Estimates, from a fitted model

Columns: ML-estimated band-gap energy [eV]; ML-estimated room-temperature thermal conductivity [W/mK]
NbTl3O4 is 3.0, 1.09
Tl2Te0.8Se0.2Br6 is 2.1, 0.383
CrP2Br2O11 is 2.4, 2.44
Ti3PO5F is 1.3, 2.49
Ca2Gd3NbO10Sr is 4.4, 1.43
Li4SnO4 (P-1) is 4.7, 4.98
Ba2SnSe2O2 is 2.1, 1.24
Sm1.9La0.1CuO4 is 1.8, 3.82